GdThTe6 [Pm] by ML-HSE06 => estimated bandgap 0.0 eV